Machine-learning estimates, not calculations

Q: What does ML-predicted HSE06 hybrid DFT give for a complex of a substitutional lanthanum impurity at the hafnium site and a substitutional cadmium impurity at the hafnium site in ordered Hf0.5Zr0.5O2 (space group Pc) (ordered alloy)?
A: The binding energy (positive if they attract) (Fermi level at the host's own trapped hole's level) is 0.61 eV.

Q: What does ML-predicted HSE06 hybrid DFT give for a complex of a substitutional tin impurity at the hafnium site and a substitutional beryllium impurity at the hafnium site in monoclinic HfO2?
A: The binding energy (positive if they attract) (Be_Hf(-2) + Sn_Hf(-2) → Be_Hf–Sn_Hf(-4)) is -0.16 eV.

Q: What does ML-predicted HSE06 hybrid DFT give for a complex of an interstitial copper atom and a substitutional rhenium impurity at the zirconium site in O4 Si1 Zr1 (space group I4_1/amd)?
A: The binding energy (positive if they attract) (Re_Zr(+2) + Cu_i(+2) → Re_Zr–Cu_i(+4)) is -0.86 eV.

Task: estimate the ML-HSE06 hybrid DFT result for a complex of an interstitial potassium atom and a carbon substitutional in Si-I.
Answer: binding energy (positive if they attract) (between neutral defects) -0.21 eV

Q: What does ML-estimated HSE06 hybrid DFT give for a complex of a substitutional tantalum impurity at the gallium site and a substitutional selenium impurity at the nitrogen site in wurtzite GaN?
A: The binding energy (positive if they attract) (between neutral defects) is 0.42 eV.

Task: estimate the estimated HSE06 hybrid DFT result for a complex of an interstitial sodium atom and a substitutional tungsten impurity at the indium site in c-In2O3.
Answer: binding energy (positive if they attract) (between neutral defects) -0.61 eV

Task: estimate the estimated HSE06 hybrid DFT result for a complex of an interstitial nickel atom and a substitutional magnesium impurity at the zirconium site in monoclinic ZrO2.
Answer: binding energy (positive if they attract) (Mg_Zr(0) + Ni_i(+2) → Mg_Zr–Ni_i(+2)) 0.98 eV

Task: estimate the surrogate HSE06 hybrid DFT result for a complex of an interstitial potassium atom and a silicon-site vacancy in zircon-type HfSiO4.
Answer: binding energy (positive if they attract) (between neutral defects) 7.57 eV

Q: What does surrogate HSE06 hybrid DFT give for a complex of a substitutional rhenium impurity at the molybdenum site and a substitutional niobium impurity at the molybdenum site in 2H-MoS2 (space group P6_3/mmc)?
A: The binding energy (positive if they attract) (Fermi level at the conduction band's bottom) is -0.07 eV.

Task: estimate the ML-estimated HSE06 hybrid DFT result for a complex of a substitutional oxygen impurity at the tellurium site and a substitutional beryllium impurity at the zinc site in zinc-blende ZnTe.
Answer: binding energy (positive if they attract) (Be_Zn(0) + O_Te(0) → Be_Zn–O_Te(0)) 0.02 eV

Q: What does ML-predicted HSE06 hybrid DFT give for a complex of an interstitial hydrogen atom and a substitutional molybdenum impurity at the gallium site in monoclinic Ga2O3?
A: The binding energy (positive if they attract) (Mo_Ga(+3) + H_i(+1) → Mo_Ga–H_i(+4)) is -0.99 eV.

Task: estimate the ML-HSE06 hybrid DFT result for a complex of an interstitial manganese atom and a substitutional hafnium impurity at the silicon site in beta-SiC.
Answer: binding energy (positive if they attract) (Hf_Si(0) + Mn_i(0) → Hf_Si–Mn_i(0)) 0.46 eV

Q: What does ML-predicted HSE06 hybrid DFT give for a complex of an interstitial chlorine atom and an aluminum substitutional in diamond (C)?
A: The binding energy (positive if they attract) (Fermi level at the conduction band's bottom) is 0.34 eV.

Task: estimate the estimated HSE06 hybrid DFT result for Fe on In's site next to interstitial Cl in zinc-blende InP (space group F-43m).
Answer: binding energy (positive if they attract) (Fermi level at the valence band's top) 0.51 eV

Q: What does ML-HSE06 hybrid DFT give for a complex of an interstitial iron atom and a substitutional chlorine impurity at the oxygen site in corundum (Al2O3)?
A: The binding energy (positive if they attract) (Cl_O(+1) + Fe_i(0) → Cl_O–Fe_i(+1)) is 0.35 eV.

Task: estimate the ML-estimated HSE06 hybrid DFT result for a complex of a substitutional oxygen impurity at the antimony site and antisite gallium on the antimony sublattice in cubic GaSb.
Answer: binding energy (positive if they attract) (Ga_Sb(-2) + O_Sb(-1) → Ga_Sb–O_Sb(-3)) -0.02 eV